formula	space group	case	theory	remark	result
hexagonal MoRu₇	P6̄m2	-	ML-r2SCAN meta-GGA	-	resistivity ρ at 300 K 12.3 μΩ-cm
film of Ag(100) [Fm3̄m] on RbAlF₄(001) [P4/mbm]	-	-	ML-r²SCAN+rVV10 with HSE06 band edges	this method failed a lab check	φBn 5.32 eV
monoclinic GeTeSe	P2₁/c	-	ML-r²SCAN+D4	-	lattice contribution to the thermal conductivity at room temperature (directional average, single isotope per element, r2SCAN + BTE) 1.10 W/mK
(112̄0)-oriented rhombohedral Gd₂₄Al₇IrS₄₈ surface	R3m	-	ML-r2SCAN meta-GGA	-	specific surface energy 0.73 J/m²
tetragonal Sr₄CaCd₂O₆S₂	P4̄m2	V_Cd⁰ defect, Cd-rich	ML-r2SCAN meta-GGA	-	energy of formation 2.92 eV
Li3Ca2La15Al6Fe9	P4mm	(111) surface	ML-r2SCAN meta-GGA	-	electron work function 2.79 eV
(110)-oriented monoclinic AgTiAl₂Te₂Se₂ surface	C2	-	ML-r²SCAN+rVV10	-	specific surface energy 0.51 J/m²
BaAgSb(0001) [P6₃/mmc] deposited on Cs₂S₃(010) [Cmc2₁]	-	-	ML-r²SCAN+rVV10	this method failed a lab check	ideal work of separation 0.66 J/m²